| formula | space group | case | theory | remark | result |
|---|---|---|---|---|---|
| BaCaV(PO4)2 | P-1 | - | ML-r2SCAN+U | - | shear modulus μ 36.6 GPa |
| strontium cobalt palladium oxide Sr2CoPdO4 | Pm | (201) surface plane, from the bulk band edges | ML-r2SCAN+U | - | ionization potential (IP) 4.00 eV |
| Hf5Si3 on CdSe(0001) | - | - | ML-r²SCAN | - | interfacial energy γ -0.20 J/m2 |
| BaLa/a-SiO2 gate stack | - | - | ML-r²SCAN | a learned potential made the glass; this method failed a lab check | effective work function 2.83 eV |
| monolayer WSi2N4 in contact with NiAl(110) | - | - | ML-r2SCAN+rVV10 with HSE06 band edges | this method failed a lab check | Schottky barrier to the conduction band 1.64 eV |
| titanium manganese rhenium oxide Ti2Mn3ReO12 | P2_1/c | - | ML-r²SCAN | - | estimated band gap 0.47 eV |
| amorphous Al0.49Si0.35Hf0.16O0.859N0.597 | - | - | ML-r2SCAN+rVV10 | a learned potential made the glass | elastic modulus (E) 168 GPa |
| zirconium palladium silicide ZrPdSi | Pnma | neutral palladium-site vacancy, Pd-rich conditions | ML-r²SCAN | - | formation enthalpy 2.78 eV |
| RhNi2Al3 | Cmmm | (001) surface | ML-RPBE | - | RPBE-calculated hydrogen adsorption energy ΔE_H* -0.30 eV |
| PtIn2TeO8 | P-3m1 | - | ML-r2SCAN+U | - | estimated band gap 1.37 eV |
| C3P3Cl3 | C2/c | (010) surface plane | ML-r2SCAN+D4 | - | surface energy σ 0.11 J/m2 |
| Ti2Nb5Rh | Pbam | - | ML-r²SCAN | - | bulk modulus K 172 GPa |